# ML estimates for real and hypothetical materials

Q: What does ML-r²SCAN+rVV10 and r²SCAN give for tetragonal AgZn2GaTe4 in I-42m?
A: The maximum clamped-film piezoelectric constant e31,f is 0.047 C/m².

Q: What does ML-r²SCAN+U and HSE06 give for monoclinic Na3Co2F7 in C2?
A: The maximum clamped-film piezoelectric constant e31,f is 0.086 C/m².

Task: estimate the ML-r²SCAN+rVV10 and r²SCAN result for Al2NAs in I-42d.
Answer: maximum clamped-film piezoelectric constant e31,f 0.240 C/m²

Q: What does ML-r2SCAN give for TmNb5Si2O17 in Cc?
A: The maximum clamped-film piezoelectric constant e31,f is 1.23 C/m².

Task: estimate the ML-PBEsol+U result for tetragonal Eu2TiSi2O7 in P-421m.
Answer: maximum clamped-film piezoelectric constant e31,f 0.223 C/m²

Q: What does ML-r²SCAN+rVV10 and r²SCAN give for hexagonal NaBaP in P-62m?
A: The maximum clamped-film piezoelectric constant e31,f is 0.154 C/m².

Task: estimate the ML-r²SCAN and HSE06 result for Gd2Ge2O7 in P41212.
Answer: maximum clamped-film piezoelectric constant e31,f 0.073 C/m²

Task: estimate the ML-r2SCAN result for monoclinic BaGeN2 in Pm.
Answer: maximum clamped-film piezoelectric constant e31,f 1.05 C/m²

Task: estimate the ML-r2SCAN result for orthorhombic Na4Zn(NH2)6 in C2221.
Answer: maximum clamped-film piezoelectric constant e31,f 0.058 C/m²

Q: What does ML-r²SCAN+rVV10 and r²SCAN give for triclinic MgGaAlO3Se in P1?
A: The maximum clamped-film piezoelectric constant e31,f is 0.58 C/m².

Q: What does ML-r²SCAN+U and HSE06 give for tetragonal LaFe(AsO4)2 in I-4m2?
A: The maximum clamped-film piezoelectric constant e31,f is 1.51 C/m².

Task: estimate the ML-r²SCAN+rVV10 and r²SCAN result for HgZn4Te5 in P3m1.
Answer: maximum clamped-film piezoelectric constant e31,f 0.085 C/m²

Task: estimate the ML-r2SCAN result for rhombohedral BiMg2GaO6 in R3.
Answer: maximum clamped-film piezoelectric constant e31,f 0.48 C/m²

Q: What does ML-r2SCAN give for tetragonal PbLa2S4 in I-42d?
A: The maximum clamped-film piezoelectric constant e31,f is 0.90 C/m².

Q: What does ML-r²SCAN+rVV10 and r²SCAN give for tetragonal Ba4GeSe5 in I4?
A: The maximum clamped-film piezoelectric constant e31,f is 0.49 C/m².

Task: estimate the ML-r²SCAN+rVV10 and r²SCAN result for rhombohedral Cs2Tl3Ge3Br11 in R3m.
Answer: maximum clamped-film piezoelectric constant e31,f 0.185 C/m²